# Surrogate-model predictions (not simulated directly)

crystal & symmetry & system & theory & result \\
\hline
Cs8AuTl6In5 & R-3 & - & ML-r²SCAN+rVV10 & incompressibility 13.4 GPa \\
SrNd3Te4 & P63mc & - & ML-r2SCAN meta-GGA & incompressibility 53 GPa \\
Nb$_{7}$Fe$_{6}$B$_{8}$ & No. 175 & neutral Nb vacancy, Nb-rich & ML-r2SCAN meta-GGA & energy of formation 4.04 eV \\
FrInBi$_{2}$ & No. 15 & - & ML-r²SCAN+rVV10 & free-carrier plasma frequency 0.77 eV \\